ML-r²SCAN gives a neutral O-site vacancy (VO) in CaBe7O8 (space group P1, triclinic) (oxygen chemical potential at its upper limit) a formation energy E_f of 7.12 eV. ML-HSE06 gives SrLaFeO4 (space group I4mm) a high-frequency dielectric constant ε∞ of 4.58. ML-r²SCAN predicts that CsLuGe2O6 (space group C2/c, monoclinic) has a r2SCAN electronic dielectric constant of 3.23. ML-r²SCAN gives a Pt3Lu/amorphous SiO2 gate stack (remark: a learned potential made the glass; this method failed a lab check) an EWF of 4.43 eV. ML-r2SCAN+rVV10 predicts that amorphous Te71Nb19La10 oxide (remark: a learned potential made the glass) has a mass density of 5.42 g/cm^3. ML-r2SCAN+rVV10 gives Ca5Sb3F (space group I4/mcm, tetragonal) a formation energy of -1.74 eV atom⁻¹. ML-r2SCAN+rVV10 gives Ta19Te29Se52 glass (remark: a learned potential made the glass) a formation energy E_f of -0.41 eV atom⁻¹. ML-HSE06 + spin-orbit coupling predicts that Si/Si0.96875Ge0.03125 on AlAs0.75P0.25(110) (remark: this method failed a lab check) has a valence band step from Si0.96875Ge0.03125 to Si of -0.01 eV. ML-r²SCAN gives Sc3BiO7 (space group Cmcm, orthorhombic) a mh* of 1.72 mₑ. ML-r²SCAN predicts that Mn2Co4GeSn (space group P4/mmm, tetragonal) has a formation energy of -0.17 eV atom⁻¹. ML-HSE06 gives a K-site vacancy (VK) in K2C(NH2)6 (space group R-3, rhombohedral) (remark: further charges may be stable) a (0/-) acceptor level above the valence band of 1.00 eV. ML-HSE06 gives Sr2Th2ZnS4F6 (space group P21, monoclinic) a high-frequency dielectric constant ε∞ of 4.08. ML-r2SCAN+rVV10 with HSE06 band edges gives the Pb(111)/andalusite-structured Al2SiO5(101) interface an n-SBH of 2.49 eV. ML-r2SCAN+rVV10 with HSE06 band edges gives a tetragonal TlSe(110)/monoclinic Cu2SiS3(010) junction a valence band step from Cu2SiS3 to TlSe of 0.51 eV. ML-PBEsol gives MoB2 (space group P6/mmm, hexagonal) an electrical resistivity at 300 K of 10.6 μΩ cm. an ML model of a learned potential predicts that amorphous Si88Ta12 oxide has a mass density of 2.79 g/cm^3. ML-r²SCAN gives Ni5Ge3 (space group C2/c, monoclinic) a bulk elastic modulus of 177 GPa. ML-r2SCAN+rVV10 with HSE06 band edges gives 1L-Bi2Se3 in contact with ZrC(100) (remark: this method failed a lab check) an n-SBH of -0.85 eV. ML-r2SCAN+rVV10 gives SiI2Br (space group Pnma, orthorhombic) an average electron effective mass of 1.07 mₑ. ML-r2SCAN+rVV10 predicts that Si0.44Y0.42Ge0.14O1.659N0.087 glass (remark: a learned potential made the glass) has a mass density of 3.96 g/cm^3. ML-r2SCAN+rVV10 predicts that PbAs3Te4 (space group Cmmm) has a bulk elastic modulus of 55 GPa. ML-r²SCAN gives RbBiSi2O6 (space group P1, triclinic) an average electron effective mass of 1.37 mₑ. ML-r²SCAN gives Ga2AsSb(110) with a CoSi2 overlayer an interfacial energy γ of 1.33 J/m2. ML-HSE06 gives BaLa2Ir4O12 (space group Amm2, orthorhombic) a predicted E_gap of 0.04 eV. ML-r²SCAN predicts that Sc9MoRu12W2 (space group R3, rhombohedral) has a bulk elastic modulus of 189 GPa. ML-r²SCAN gives NiRh3Pt12 (space group P4/mmm) a plasma frequency of 5.91 eV. ML-RPBE predicts that Ta9Ru7(221) surface (space group Pm-3m, cubic) has a work function of 3.97 eV. ML-r2SCAN and r2SCAN+rVV10 predicts that Cd4MnTeSe4 (space group I-4, tetragonal) has a static k value of 9.8. ML-r²SCAN gives SrNb4O11 (space group P6322, hexagonal) a static k value of 118. ML-r2SCAN with hybrid band edges predicts that a GaN channel with an amorphous Ge0.4Zr0.6O2 dielectric (remark: a learned potential made the glass; this method failed a lab check) has a conduction band step from GaN to Zr0.6Ge0.4O2 of 1.58 eV. ML-r2SCAN+rVV10 with HSE06 band edges gives a rhombohedral Ga2O3(01-12)/tetragonal ZnSnAs2(110) junction a valence band step from ZnSnAs2 to Ga2O3 of -3.24 eV. ML-r²SCAN predicts that Sr2Pd6Ge (space group P4/nmm, tetragonal) has a formation energy of -0.61 eV atom⁻¹.